* Pnma Ni2Si(100)/C2/c Y2SiO5(10-1) stack: ML-r2SCAN+rVV10 with HSE06 band edges (remark: this method failed a lab check) barrier height ΦBn 2.4 eV